ML-r²SCAN gives TlCuS (P4/nmm) (remark: without LO-TO splitting) a maximum zone-center phonon frequency (no LO-TO splitting) of 270 cm-1. ML-r²SCAN predicts that LaGaAlN3 (Cc) (remark: without LO-TO splitting) has a maximum zone-center phonon frequency (no LO-TO splitting) of 742 cm-1. ML-r2SCAN+rVV10 gives BeBTeF3 (Pm-3m) (remark: without LO-TO splitting) a maximum zone-center phonon frequency (no LO-TO splitting) of 1183 cm-1. ML-r²SCAN predicts that Ga3Co2Ni6Ge4Sb (P21) (remark: without LO-TO splitting) has a maximum zone-center phonon frequency (no LO-TO splitting) of 301 cm-1. ML-r²SCAN predicts that Sn3B14H24C6I9N13 (P1) (remark: without LO-TO splitting) has a maximum zone-center phonon frequency (no LO-TO splitting) of 3548 cm-1. ML-r2SCAN+U gives SrMg4Fe4NiO12 (P-4) (remark: without LO-TO splitting) a maximum zone-center phonon frequency (no LO-TO splitting) of 700 cm-1. ML-HSE predicts that Li5Na3Sn4O12 (C2/m) (remark: without LO-TO splitting) has a maximum zone-center phonon frequency (no LO-TO splitting) of 681 cm-1. ML-r2SCAN+rVV10 predicts that MgGa2SiP4 (F-43m) (remark: without LO-TO splitting) has a maximum zone-center phonon frequency (no LO-TO splitting) of 462 cm-1. ML-r2SCAN+rVV10 predicts that SnTeSe (P1) (remark: without LO-TO splitting) has a maximum zone-center phonon frequency (no LO-TO splitting) of 225 cm-1. ML-r²SCAN gives strontium perrhenate (SrRe2O8) (P31m) (remark: without LO-TO splitting) a maximum zone-center phonon frequency (no LO-TO splitting) of 1025 cm-1. ML-r²SCAN predicts that AuRhSe2 (R-3m) (remark: without LO-TO splitting) has a maximum zone-center phonon frequency (no LO-TO splitting) of 290 cm-1. ML-r2SCAN+U predicts that MnRuO4 (I41md) (remark: without LO-TO splitting) has a maximum zone-center phonon frequency (no LO-TO splitting) of 747 cm-1. ML-r²SCAN gives TaO(VO4) (Cc) (remark: without LO-TO splitting) a maximum zone-center phonon frequency (no LO-TO splitting) of 1038 cm-1. ML-r²SCAN gives Ti3ZnC (Pm-3m) (remark: without LO-TO splitting) a maximum zone-center phonon frequency (no LO-TO splitting) of 651 cm-1. ML-r²SCAN gives CaPbTeO6 (P312) (remark: without LO-TO splitting) a maximum zone-center phonon frequency (no LO-TO splitting) of 655 cm-1. ML-r²SCAN predicts that Nd3MnAlS7 (P63) (remark: without LO-TO splitting) has a maximum zone-center phonon frequency (no LO-TO splitting) of 474 cm-1. ML-r²SCAN predicts that Ca2Tm3BHN5 (P-1) (remark: without LO-TO splitting) has a maximum zone-center phonon frequency (no LO-TO splitting) of 1576 cm-1. ML-r2SCAN+U predicts that Hf12ZrN7 (R-3) (remark: without LO-TO splitting) has a maximum zone-center phonon frequency (no LO-TO splitting) of 569 cm-1. ML-r²SCAN gives Sr6La2Ga4O15 (Cc) (remark: without LO-TO splitting) a maximum zone-center phonon frequency (no LO-TO splitting) of 727 cm-1. ML-r²SCAN predicts that Hf2Nb9Tc (Pmma) (remark: without LO-TO splitting) has a maximum zone-center phonon frequency (no LO-TO splitting) of 244 cm-1. ML-r²SCAN predicts that LiZn4AgIr2Se8 (R-3) (remark: without LO-TO splitting) has a maximum zone-center phonon frequency (no LO-TO splitting) of 287 cm-1. ML-PBEsol+U gives Ba3Fe2O6 (I4/mmm) (remark: without LO-TO splitting) a maximum zone-center phonon frequency (no LO-TO splitting) of 565 cm-1. ML-r²SCAN gives TlPdF5 (P212121) (remark: without LO-TO splitting) a maximum zone-center phonon frequency (no LO-TO splitting) of 597 cm-1. ML-r²SCAN predicts that Y2Nb2Rh3C4 (R3m) (remark: without LO-TO splitting) has a maximum zone-center phonon frequency (no LO-TO splitting) of 746 cm-1.